Cr/Cd2SeTe(110) interface by ML-r2SCAN meta-GGA -> interfacial energy γ 1.69 J m⁻²